Estimates, from a fitted model

# ML-estimated incompressibility [GPa]; ML-estimated atomic volume [Å³]; ML-estimated formation enthalpy per atom [eV/atom]
Be0.1Cd0.9S [F-43m, #216]: 64 24 -0.79
ZrAs1.9Fe0.1: 123 18.7 -0.93
Br6K2Mo: 14.7 31 -1.32
LiKVNiO4F [Pnma]: 60 12.8 -2.29
tau-boride Al3B6Co20: 223 9.9 -0.29
Br3CuRb [P6522, #179]: 15.3 29 -1.14
Ba2Pt: 16.6 43 -0.66
La6PdSe11: 69 26 -1.97
Al2Cr3Cu: 136 13.1 -0.15
BaIn2Sc2Te7: 30.3 32 -1.10
CoHfRuZr: 172 16.5 -0.58
N0.6Y0.4: 141 14.0 -1.42
NdRhSbO0.96F0.04: 103 19.2 -1.93
DyHoO3: 156 14.1 -3.89
CoO6RuSr3: 123 13.5 -2.35
Hf3Mg: 90 22 -0.03